Machine-learning estimates

- SrCaGa$_{6}$As$_{4}$ in C2/m, (0 0 1) surface: ML-r²SCAN specific surface energy 0.60 J/m²
- YGa$_{2}$Sn in P4/mmm, (1 1 2) surface: ML-r²SCAN specific surface energy 0.67 J/m²